## ScCoZn (Imma)
ML-DFT (r2SCAN) results
plasma energy: 3.94 eV

## RbNi₄Sb₂ (R3̄m)
ML-DFT (r2SCAN) results
plasma energy: 3.72 eV

## CrZn₂Al (P4/mmm)
ML-DFT (r2SCAN) results
plasma energy: 4.64 eV

## Er₅Ag₂Zn₄ (Pbam)
ML-DFT (r2SCAN) results
plasma energy: 2.98 eV